Task: estimate the ML-r2SCAN+U result for ordered Na$_{0.25}$Li$_{0.75}$FeSnF$_{6}$ in R$\bar{3}$m, no. 166 (at 300 K).
Answer: isotopically pure lattice thermal conductivity 1.0 W/(m K)

Task: estimate the ML-r2SCAN result for Pb$_{3}$Ti/a-ZrO$_{2}$, with 2 O/nm² at the interface (remark: a learned potential made the glass).
Answer: unrelaxed work of separation 2.0 J/m²